Estimates, from a fitted model

# ML-estimated Debye temperature [K]; ML-estimated enthalpy of formation [eV per atom]; ML-estimated bulk modulus [GPa]; ML-estimated volume per atom [Å³ per atom]
Ti0.87W0.13B2 (space group P6/mmm) | 1049, -1.0, 259, 8.53
MgHg0.1Zn1.9Se3 | 252, -1.0, 58, 23.9
PrMg13 (space group Fm-3c, #226) | 359, -0.04, 38.3, 24.4
KP3Si3 | 350, -0.44, 32.5, 22.9
Y0.03Lu0.97Si2Ru | 359, -0.8, 152, 16.44
AsF3 | 186, -2.2, 9.1, 16.48
Hg0.94Ag0.06 | 83.2, 0.02, 35.2, 23.7
B2Co2LuC | 423, -0.49, 211, 10.46
Cs0.96K0.04F | 173, -2.9, 24.6, 27.1
Li2Au | 208, -0.40, 45.1, 15.42
Ga8HfMn4 (space group I4/mmm, #139) | 345, -0.27, 104, 15.05
Pd15Ir2S15 | 268, -0.37, 126, 16.71
FeBaGe | 192, -0.38, 35.4, 25.6
Nb0.459W0.306B2 | 763, -0.53, 274, 8.75
CrGeHf | 355, -0.54, 142, 16.13
Co1.3Pt0.7 | 345, -0.10, 219, 12.65
TaFe1.23Te2.9O0.1 (space group P2_1/m, #11) | 177, -0.34, 36.2, 23.8
Hf2Te2As | 194, -1.0, 44.4, 25.1
Mo5Si0.84P2.16 | 449, -0.48, 253, 14.10
Nb0.74Mo0.26B2 (space group P6/mmm, #191) | 830, -0.66, 288, 8.81
Sc3Ge2 | 419, -1.0, 92, 20.0
Sn4Co4Sr3Ba | 221, -0.37, 39.3, 25.5
YSi4Rh4 | 459, -1.0, 189, 15.00
Ho0.64Ta0.36 | 192, 0.01, 67, 25.7
YSi3Co | 488, -0.65, 118, 15.75
V0.36TaFe1.64 | 376, -0.16, 233, 13.46
Al0.3La2.7Ni2B2N2.9 | 355, -1.1, 143, 13.76
Tl2S3 | 142, -0.24, 23.9, 25.8
LaTa2 | 156, 0.06, 91, 23.3
PtCo2 | 351, -0.10, 221, 12.58
CeMn2Ga2 | 291, -0.44, 73, 19.06
Mn0.25Ir0.75 | 381, -0.19, 273, 13.85